# Neural-network predictions for real and hypothetical materials (not simulated directly)

With ML-r2SCAN+rVV10 with HSE06 band edges, we obtain for Se-site O in AlSiSe3 [No. 162] (in the growth that favours it most) (remark: further charges may be stable) a defect formation energy at the valence band maximum (q = -1) of 4.21 eV.